These calculated values have been blurred a little, so none is exact.

Q: What is the approximate DFT-HSE06 Eb (isolated defects minus complex) for neutral defects for Ge_Al–Sc_Al in wurtzite AlN? A: about 0.4 eV.
When Nb_Hf–Sc_Hf in monoclinic HfO2 is treated with approximate DFT-HSE06, the Eb (isolated defects minus complex) for neutral defects is about 3.3 eV.
At the approximate DFT-HSE06 level, the Eb (isolated defects minus complex) for neutral defects for Nb_Hf–F_i in baddeleyite-type HfO2 (remark: Nb_Hf–F_i can rearrange into a lower defect; the host may rearrange around F_i(0); F_i can rearrange into a lower defect) is about 3.35 eV.
The predicted Eb (isolated defects minus complex) for neutral defects for Sr_Hf–W_Hf in ordered Hf0.5Zr0.5O2 (Pc, no. 7, ordered alloy structure), using approximate DFT-HSE06, is 4.9 eV.
Result for Cl_O–V_O in cuprite (Cu2O), approximate DFT-HSE06 level, Eb (isolated defects minus complex) for neutral defects: 0.5 eV.
This section concerns S_C–Si_C in 4H-SiC, whose Eb (isolated defects minus complex) for neutral defects in approximate DFT-HSE06 is about 0.07 eV.
The approximate DFT-HSE06 result for the Eb (isolated defects minus complex) for neutral defects of C on N's site next to P on N's site in wurtzite GaN (P63mc) is 0.50 eV.
[approximate DFT-HSE06] The Eb (isolated defects minus complex) for neutral defects for Cd_Ga–Li_Ga in α-GaN (remark: the host may rearrange around Cd_Ga–Li_Ga(0)) is about 0.92 eV.
Applied to Zr on Hf's site next to a vacancy of O in HfO2 (Pca21), approximate DFT-HSE06 gives the Eb (isolated defects minus complex) for neutral defects as 0.08 eV.
What does approximate DFT-HSE06 give for the Eb (isolated defects minus complex) for neutral defects of Al on Hf's site next to C on O's site in HfZrO4 (Pc, an ordered alloy)? about 2.9 eV.
System: Al_Ti–Y_Ti in anatase TiO2 (I41/amd, no. 141); functional: approximate DFT-HSE06; Eb (isolated defects minus complex) for neutral defects: 0.74 eV.
The approximate DFT-HSE06 value of the Eb (isolated defects minus complex) for neutral defects for Fe_Ti–V_O in tetragonal TiSrO3 (I4/mcm, no. 140) (remark: sensitive to the host's soft mode; the perfect host can distort, which the reference lacks) is 3.28 eV.
Q: What is the approximate DFT-HSE06 Eb (isolated defects minus complex) for neutral defects for Hf_La–V_O in hexagonal La2O3 (remark: a level of Hf_La(0) may be missing)? A: about -0.32 eV.
Estimated Eb (isolated defects minus complex) for neutral defects for Be_B–V_B in c-BAs (approximate DFT-HSE06): 0.62 eV.
The Eb (isolated defects minus complex) for neutral defects obtained with approximate DFT-HSE06 for Zn_Sn–H_i in rutile SnO2 is 3.7 eV.
Within approximate DFT-HSE06, the Eb (isolated defects minus complex) for neutral defects for Sc_Hf–F_i in baddeleyite-type HfO2 (remark: Sc_Hf–F_i(0) can rearrange into a lower defect; the host may rearrange around Sc_Hf–F_i(0); Sc_Hf–F_i can rearrange into a lower defect; the host may rearrange around F_i(0); F_i can rearrange into a lower defect) comes to 0.7 eV.
